To the reader: each result here is what a machine-learned model estimates the named functional would give, not a calculation or measurement. Some random noise has been added.

As for one Al atom in place of a host Si atom at the ZrGa (relaxed from COD 1522708)/Si(110) interface (remark: an idealized interface), the segregation energy (energy change on moving the dopant from inside the semiconductor to its most stable interface site) with surrogate r2SCAN comes out at about -1.7 eV.
Within surrogate HSE06, the binding energy (energy released when two neutral defects form a neutral pair) for the Bi_Cu substitutional defect with a vacant O site as its nearest neighbour in Cu2O comes to 1.5 eV.
We consider the TiN(001)-on-C49-type TiSi2(111) interface carrying O at a coverage of 2/3 ML (remark: not checked against measurements), for which the surrogate r2SCAN interfacial work of separation (both surfaces relaxed, impurity retained by the one that binds it more strongly) is 0.0 J/m2.
If surrogate HSE06 is used for Ge (Fd-3m) containing the In_Ge substitutional defect and a substitutional Au atom as nearest neighbours (remark: all defects neutral), the resulting defect-defect binding energy is 0.83 eV.
With surrogate r2SCAN, the segregation energy per atom (most stable interface position minus a position inside the semiconductor) for a substitutional Sb atom in the interfacial region of NiGe/SiGe(110) (remark: an idealized interface) is about -1.7 eV.
Property: total binding energy (fully separated minus clustered, neutral charge states throughout); system: the N2V cluster in silicon; surrogate HSE06 value: 5.11 eV.
Q: What is the surrogate HSE06 pairwise binding energy for an interstitial Zr atom immediately neighbouring substitutional Li on the B site in bulk hexagonal BN (remark: all defects neutral)? A: about 8.2 eV.
For C occupying one Si site at the interface between Nb3Ge and Si(111) (remark: an idealized interface), the surrogate r2SCAN interfacial dopant segregation energy is -0.55 eV.
Note on W(110) deposited over 2.4e14 Cr atoms per square centimetre on quartz-type SiO2(0001) (remark: not checked against measurements): work of separation (relaxed separated slabs minus the joined interface, per unit area, with the impurity on its preferred side) with surrogate r2SCAN is 0.2 J/m2.
If you need the relaxed separation work (lower of the values for leaving the impurity on the film or on the substrate) for the Sn(100)/SiO2(111) (α-cristobalite structure) interface with 1.0e15 Cl atoms per square centimetre (remark: not checked against measurements), surrogate r2SCAN gives about 0.2 J/m2.
For the interfacial work of separation (both surfaces relaxed, impurity retained by the one that binds it more strongly) of the Cd(0001)/Al-ended 211 MAX-type Ti2AlN(0001) interface with C impurities at 1.1e15 cm⁻² (remark: not checked against measurements), surrogate r2SCAN yields 0.39 J/m².
In the case of an interface holding 3.1 H atoms per square nanometre between Sb(0001) and CuAl2-type Ta2Si(101) (remark: not checked against measurements), the work of separation from surrogate r2SCAN is 1.38 J/m2.
Using surrogate r2SCAN+rVV10, we find that the interfacial work of separation (both surfaces relaxed, impurity retained by the one that binds it more strongly) for W(110) in contact with B-type pentoxide-type Nb2O5(111) across an interface containing F at a dose of 7.9e14 cm^-2 (remark: this method failed a lab check: a work of adhesion's change between two substrates) is 0.88 J/m2.
Surrogate r2SCAN puts the dopant segregation energy (positive if the dopant prefers the semiconductor interior to every interface site) for one Zr atom in an interstitial position where Ca meets Si(110) (remark: an idealized interface) at about -0.99 eV.
Within the surrogate r2SCAN+rVV10 approximation, the relaxed interfacial work of separation for TiN(001) on tetragonal zirconia-type HfO2(101) with 13.4 F atoms per square nanometre where the two meet (remark: this method failed a lab check: a work of adhesion's change between two substrates) takes the value 0.7 J/m2.
